{"compound": "Cu5Cr2O2(PO4)4", "space_group": "C2/m", "method": "ML-r2SCAN", "effective mass of holes [m_e]": 7.5}
{"compound": "Tl2VWO6", "space_group": "I4/m", "method": "ML-r2SCAN+U", "effective mass of holes [m_e]": 3.6}
{"compound": "C3HO6Tb", "space_group": "Pnma", "method": "ML-r2SCAN+rVV10", "effective mass of holes [m_e]": 3.8}
{"compound": "LiTiI4", "space_group": "P2/m", "method": "ML-r2SCAN+U+rVV10", "effective mass of holes [m_e]": 2.47}
{"compound": "LiInRu3O8", "space_group": "P3m1", "method": "ML-r2SCAN+U", "effective mass of holes [m_e]": 4.3}
{"compound": "LiGeBr3", "space_group": "R3c", "method": "ML-r2SCAN+rVV10", "effective mass of holes [m_e]": 0.96}
{"compound": "Bi3AsTe3S3", "space_group": "Cm", "method": "ML-r2SCAN", "effective mass of holes [m_e]": 0.40}
{"compound": "N3SeS4Cl5", "space_group": "P21/c", "method": "ML-r2SCAN+rVV10", "effective mass of holes [m_e]": 6.6}
{"compound": "BaSrW2O8", "space_group": "P21/m", "method": "ML-r2SCAN", "effective mass of holes [m_e]": 5.0}
{"compound": "ordered NaBr0.8Cl0.2", "space_group": "I4132", "method": "ML-r2SCAN+rVV10", "effective mass of holes [m_e]": 3.3}
{"compound": "Tl2(OH)Cl", "space_group": "P21/m", "method": "ML-r2SCAN+rVV10", "effective mass of holes [m_e]": 0.94}
{"compound": "Na2GeSnS4", "space_group": "I-42m", "method": "ML-r2SCAN+rVV10, averaged at 300 K", "mean hole effective mass m_h* [m_e]": 0.79}
{"compound": "ordered CdSe0.8S0.2", "space_group": "R3m", "method": "ML-r2SCAN", "effective mass of holes [m_e]": 0.89}
{"compound": "NiCrO3(SeO4)", "space_group": "P1", "method": "ML-r2SCAN+U", "effective mass of holes [m_e]": 8.4}
{"compound": "C14H18O2", "space_group": "P-1", "method": "ML-r2SCAN", "effective mass of holes [m_e]": 7.0}
{"compound": "Sn4Te2SBr2", "space_group": "C2/m", "method": "ML-r2SCAN+rVV10", "effective mass of holes [m_e]": 0.197}